non-crystalline Ti–B–P (68 at.% Ti, 12 at.% B and 20 at.% P) | ML-DFT-r2SCAN (remark: a learned potential made the glass) | formation energy per atom (E_form): -0.62 eV/atom
ordered K0.75Na0.25Cl (Cmmm) | ML-r2SCAN+rVV10 | estimated VBM–CBM gap: 5.74 eV
monolayer phosphorene on Bi(0001) | ML-r2SCAN+rVV10 with HSE06 band edges (remark: this method failed a lab check) | Schottky barrier height for electrons: 0.48 eV
CaSrZnF6 (Pna2_1), V_Zn[0], Zn-rich chemical potentials | ML-DFT-r2SCAN | formation energy E_f: 8.68 eV